Neural-network predictions for possibly hypothetical materials (not calculations).

β-Al0.5In0.25Ga1.25O3/β-(Al0.75In0.25)2O3, pseudomorphic on β-In0.25Ga1.75O3(010) by an ML model of a dielectric-dependent hybrid+SOC (remark: this method failed a lab check) => hole barrier from the first layer into the second 0.34 eV
β-(Al0.75In0.25)2O3/β-Ga2O3, pseudomorphic on β-In0.5Ga1.5O3(001) by an ML model of a dielectric-dependent hybrid+SOC (remark: this method failed a lab check) => hole barrier from the first layer into the second -0.34 eV
β-(Al0.375Ga0.625)2O3/β-(In0.125Ga0.875)2O3, pseudomorphic on β-Al0.25In0.25Ga1.5O3(010) by an ML model of a dielectric-dependent hybrid+SOC (remark: this method failed a lab check) => hole barrier from the first layer into the second 0.07 eV
Ba0.5Sr0.5TiO3/CaZr0.25Ti0.75O3, pseudomorphic on LaScO3(001) by an ML model of a dielectric-dependent hybrid+SOC (remark: this method failed a lab check) => hole barrier from the first layer into the second 0.42 eV